These calculated values have been blurred a little, so none is exact

Within approximate HSE06, La at a Hf site paired with Zr replacing a Hf atom in polar orthorhombic HfO2 (remark: the host may rearrange around La_Hf–Zr_Hf(+1)) is found to have a transition level above valence band (+1/0) of 0.75 eV. Within approximate HSE06, a complex of the F interstitial and a single Be atom replacing Si at nearest-neighbour separation in 4H-SiC (remark: Be_Si–F_i can rearrange into a lower defect) is found to have a E(0/-1) − E_VBM of 1.66 eV. The N vacancy beside Hf in place of one Si atom in β-Si3N4 was studied in approximate HSE06, where its ε(0/-1) − E_V equals 3.1 eV.